Surrogate-model predictions

monoclinic hafnium(IV) oxide (P2<sub>1</sub>/c, no. 14), Cu<sub>i</sub>–Fe<sub>Hf</sub> complex by estimated HSE06 -> binding energy ((Fe<sub>Hf</sub>-Cu<sub>i</sub>)[−3] from Fe<sub>Hf</sub>[−2] + Cu<sub>i</sub>[−1], energy released on pairing) 0.23 eV